Estimates, from a fitted model

For each compound: ML-estimated lattice constant a [Å]; ML-estimated Debye temperature [K]; ML-estimated volume per atom [Å³]; ML-estimated Youngs modulus [GPa]
KCa₃SbO₆ (R3̄c) 7.90, 470, 13.89, 139
Cu₀.₀₇₀₁Al₁.₀₂Ni₀.₀₇₅₉Pd₀.₈₃₄ (Pm3̄m) 3.870, 370, 14.16, 162
Fe4Ir7Si6 (Im-3m) 6.70, 340, 13.05, 259
Sc₂ZrN₂ (R3̄m) 3.259, 550, 13.97, 244
BeGa₁.₇La₀.₃O₄ (I4̄) 9.05, 530, 10.88, 167
PrSnAg (P63mc) 4.731, 250, 25.1, 94
HoLiZnAs₂ (P3̄m1) 4.249, 310, 20.0, 106
Sm₃AgIrS₇ (P6₃) 10.24, 270, 20.7, 93